ML estimates for real and hypothetical materials (not calculations)

Im-3m Fe(100) on Pmmn Ag3Sn(100) by ML-r²SCAN+rVV10 (remark: this method failed a lab check) -> interfacial work of separation 2.48 J m⁻²
R-3 CaSnO3(01-12) on P63/mmc SrAgP(10-10) by ML-r²SCAN+rVV10 (remark: this method failed a lab check) -> interfacial work of separation 0.89 J m⁻²
film of hexagonal PbI2(0001) [4H polytype] on PuBr3-type DyCl3(001), coincidence cell 2 by ML-r²SCAN+rVV10 (remark: this method failed a lab check) -> interfacial work of separation 0.12 J m⁻²
film of cubic PtP2(110) on rhombohedral NaTmS2(10-14) by ML-r²SCAN+rVV10 (remark: this method failed a lab check) -> interfacial work of separation 0.73 J m⁻²
film of orthorhombic Ca2SnO4(101) on cubic InP(110) by ML-r²SCAN+rVV10 (remark: this method failed a lab check) -> interfacial work of separation 0.88 J m⁻²
I4/mcm CuAl2(101) on Pnma LaAsTe(001) by ML-r²SCAN+rVV10 (remark: this method failed a lab check) -> interfacial work of separation 1.13 J m⁻²
film of tetragonal CoGa3(111) on tetragonal Fe2B(001) by ML-r²SCAN+rVV10 (remark: this method failed a lab check) -> interfacial work of separation 3.46 J m⁻²
film of trigonal Mg3Nb6O11(11-20) on SiO2(001) [I-42d] by ML-r²SCAN+rVV10 (remark: this method failed a lab check) -> interfacial work of separation 2.53 J m⁻²
film of hexagonal Sr(10-10) on trigonal Se(10-10) by ML-r²SCAN+rVV10 (remark: this method failed a lab check) -> interfacial work of separation 3.06 J m⁻²
film of monoclinic TaS3(10-2) on tetragonal TiAlN2(001) [rock salt (100)] by ML-r²SCAN+rVV10 (remark: this method failed a lab check) -> interfacial work of separation 1.63 J m⁻²
film of A15 Nb3Te(110) on tetragonal AlInAs2(100) [zincblende (110)] by ML-r²SCAN+rVV10 (remark: this method failed a lab check) -> interfacial work of separation 3.15 J m⁻²
film of tetragonal AgInSe2(110) on orthorhombic CuTe(001) by ML-r²SCAN+rVV10 (remark: this method failed a lab check) -> interfacial work of separation 0.24 J m⁻²
P41212 MgAs4(100) on Fm-3m Cu(111), fit 4 by ML-r²SCAN+rVV10 (remark: this method failed a lab check) -> interfacial work of separation 1.46 J m⁻²
film of cubic MgPd(100) on monoclinic HfZrO4(001) [ferroelectric hafnia (100)] by ML-r²SCAN+rVV10 (remark: this method failed a lab check) -> interfacial work of separation 1.40 J m⁻²
film of monoclinic NbAs2(20-1) on cubic Si(100), coincidence cell 3 by ML-r²SCAN+rVV10 (remark: this method failed a lab check) -> interfacial work of separation 1.92 J m⁻²
I41/amd YSi2(001) on P-4m2 InGaP2(112) [zincblende (110)] by ML-r²SCAN+rVV10 (remark: this method failed a lab check) -> interfacial work of separation 1.09 J m⁻²
film of L12 Ni3Si(110) on hexagonal Ru(0001) by ML-r²SCAN+rVV10 (remark: this method failed a lab check) -> interfacial work of separation 4.82 J m⁻²
film of cubic CoSi2(111) on cubic BAs(100), coincidence cell 2 by ML-r²SCAN+rVV10 (remark: this method failed a lab check) -> interfacial work of separation 2.25 J m⁻²
film of B1 MgO(100) on hexagonal ZnO(0001)A by ML-r²SCAN+rVV10 (remark: this method failed a lab check) -> interfacial work of separation 1.49 J m⁻²
F-43m GaSb(110) on R-3c TeO3(01-12) by ML-r²SCAN+rVV10 (remark: this method failed a lab check) -> interfacial work of separation 2.57 J m⁻²
film of tetragonal Cr5B3(001) on tetragonal MgF2(101) by ML-r²SCAN+rVV10 (remark: this method failed a lab check) -> interfacial work of separation 1.18 J m⁻²
film of cubic Pd3Sn(111) on tetragonal Pb2ZrTiO6(110) [perovskite (100)] by ML-r²SCAN+rVV10 (remark: this method failed a lab check) -> interfacial work of separation 1.18 J m⁻²
film of cubic V3Ge(100) on hexagonal CdSe(11-20) by ML-r²SCAN+rVV10 (remark: this method failed a lab check) -> interfacial work of separation 1.86 J m⁻²
P6/mmm LaGa2(0001) on F-43m GaP(110) by ML-r²SCAN+rVV10 (remark: this method failed a lab check) -> interfacial work of separation 2.05 J m⁻²